Estimates, from a fitted model

Table. ML-estimated volume per atom [Å³].
Ba2PtN2 (I4/mmm, #139) is 22.4
NbBrF8 is 16.05
VFeCuCl2O4 (P21/c, #14) is 16.20
CsCa2Cl5 is 31.8
Cu2GaAlS4 (I-42m, #121) is 18.59
Ba2Nd2Co4S11 is 20.4
CsLiO is 20.0
CaTi12B6 is 13.83
Cs3LiS2O8 is 17.86
Gd0.0039Y0.3881Lu0.588VSb0.02O4 is 13.13
CeF7Ge is 14.36
K2Co0.92Mg0.08P2H6O8 is 11.55
Te19Mo15 is 25.1
KNa2FeSnF10 is 14.31
AgMoPClO5 is 14.72
V2CuSe4 is 18.99
Eu2B4AuF21 (P41212, #92) is 13.50
Ca2Sb2O5 is 16.80
Ti0.84Sc0.16N is 9.84
K4Ti2Al2Zn2S11 is 23.3
Sm2Ni0.01Mn2.99Cu9P7 is 14.52
NaCu5Te3 is 20.4
MgMn3O is 12.71
Na3CrHO2F7 is 12.59